According to ML-r²SCAN, orthorhombic Tm3W4Ge4 (Immm) has a shear modulus of 89 GPa.

According to ML-r²SCAN, the Ca5Au3–AlN (0001) interface has an energy per unit interface area of 1.47 J/m^2.

According to ML-r²SCAN, cubic Ba2NdTaO6 (Fm-3m) has a K_0 of 141 GPa.

According to ML-rev-vdW-DF2, the (1 9 0) orthorhombic Yb7GaSe16 surface (Cmc21) has an E_vac − E_F of 5.45 eV.

According to ML-r2SCAN on a learned potential's paths, Lu vacancy diffusion in tetragonal LuNi2Si2 (I4/mmm) (path: the easiest) has a migration energy of 3.51 eV.

According to ML-r²SCAN, tetragonal La2CuPd8 (P4/mmm) has a predicted band gap of 0.00 eV.

According to ML-HSE06 + spin-orbit coupling, Al0.0625Ga0.9375P/In0.1875Al0.3125Ga0.5As on Al0.375Ga0.625As0.75P0.25(110) (remark: this method failed a lab check) has a barrier height for electrons going from Al0.0625Ga0.9375P to In0.1875Al0.3125Ga0.5As of -0.01 eV.

At the ML-r²SCAN level, hexagonal YScO3 (P63cm) shows a directionally averaged lattice thermal conductivity κ_l at 300 K for a monoisotopic composition (Peierls–Boltzmann equation, r2SCAN) of 10.9 W/mK.

At the ML-r²SCAN level, trigonal Ca3Ti3InTe4S3 (P3m1) shows a K_0 of 54 GPa.

At the ML-r²SCAN level, the (0001) surface of Ca5SiAs2 (R-3m) shows a valence band maximum below the vacuum level of 2.62 eV.

According to ML-optB86b-vdW, monoclinic Ba2PdBr6 (C2/m) has a predicted band gap of 0.94 eV.

At the ML-HSE level, amorphous Ge12Sb27Se49Te12 (remark: a learned potential made the glass) shows a predicted band gap (tail states excluded) of 1.87 eV.

According to ML-r2SCAN+rVV10, the (311) surface of ScMn12V3Se32 (F-43m) has an E_surf of 0.52 J/m^2.

According to ML-r²SCAN, the (0001) surface of V7ZnGa8SiRu8 (R-3m) has an E_vac − E_F of 4.69 eV.

According to ML-r²SCAN, monoclinic K2SO4 (C2/m) (remark: without LO-TO splitting) has a highest Γ-point phonon frequency of 1153 cm^-1.

At the ML-r²SCAN level, KNi7Ge9PtAu3 (P3m1) shows a shear modulus of 30.1 GPa.